Estimated by a model fitted to DFT

When the Sc_Hf-V_Hf complex in Hf0.5Zr0.5O2 in hafnia's polar orthorhombic form, with Hf and Zr in alternate (001) planes is calculated with ML-HSE06, the charge-neutral pair binding energy is 0.74 eV.
When the C_Ga-P_Ga complex in hexagonal GaN is calculated with ML-predicted HSE06, the binding energy (positive if they attract) (between neutral defects) is 1.58 eV.
We ran estimated HSE06 on a single Ge atom replacing Si and In substituting for Si side by side in 4H-SiC [P63mc] and found that its binding energy (positive if they attract) (Fermi level at the valence band's top) is -0.07 eV.
When a complex of Li substituting for Mo and Se replacing a S atom in bulk 2H-MoS2 is calculated with ML-estimated HSE06, the binding energy, neutral complex from neutral partners is 0.33 eV.
We ran ML-HSE06 on a nearest-neighbor pair of a Na atom at an interstitial site and N on the O site in polar orthorhombic HfO2 and found that its association energy for N_O(+1) + Na_i(+1) → N_O–Na_i(+2) is 0 eV.
When interstitial O and an empty In lattice site on neighbouring sites in c-In2O3 is calculated with surrogate HSE06, the fixed-charge binding energy for v_In(-3) + O_i(0) → v_In–O_i(-3) is 0.67 eV.
We ran surrogate HSE06 on Ni at an interstitial site paired with the V_Al defect at nearest-neighbour distance in α-Al2O3 and found that its binding energy of the neutral pair is 8.25 eV.
When the 1NN complex of the Li_i defect with Sb substituting for Si in SiGe, ordered as zinc blende (the real alloy is random) is calculated with ML-estimated HSE06, the energy released by the reaction Sb_Si(+1) + Li_i(+1) → Sb_Si–Li_i(+2) is -0.28 eV.
We ran estimated HSE06 on C on Al's site next to Zr on Al's site in wurtzite AlN [P63mc] and found that its binding energy of the neutral pair is 2.31 eV.
When a rhenium atom occupying a zinc site paired with tantalum in place of one indium atom in crystalline InGaZnO4, with Ga and Zn ordered in rows is calculated with ML-HSE06, the binding energy (positive if they attract) (Fermi level at mid-gap) is -1.19 eV.
We ran ML-estimated HSE06 on Nb on the Ga site beside a C atom occupying an As site in zinc-blende GaAs [F-43m] and found that its binding energy (positive if they attract) (C_As(-1) + Nb_Ga(+1) → C_As–Nb_Ga(0)) is 0.37 eV.
When Ag substituting for Si and a single O interstitial side by side in quartz (SiO2) [P3221] is calculated with surrogate HSE06, the energy gain upon Ag_Si(0) + O_i(+1) → Ag_Si–O_i(+1) is 2.46 eV.
When Mo substituting for La next to Ge occupying one La site in A-La2O3 is calculated with surrogate HSE06, the binding energy of the -3 complex is 0.64 eV.
We ran ML-HSE06 on the Ba_Zr-Na_i pair in baddeleyite (ZrO2) and found that its fixed-charge binding energy (q = -1) is 0.65 eV.
When the Ga_Sn-Mg_Sn pair in alpha-SnO is calculated with estimated HSE06, the energy lowering upon pairing, Ga_Sn(+1) + Mg_Sn(0) → Ga_Sn–Mg_Sn(+1) is 0.08 eV.
When a molybdenum atom occupying an indium site paired with strontium replacing an indium atom in In0.5Ga0.5As, with In and Ga in alternate (001) planes (the real alloy is mostly random) is calculated with ML-predicted HSE06, the charge-conserving binding energy for Mo_In(+1) + Sr_In(-1) → Mo_In–Sr_In(0) is 0.32 eV.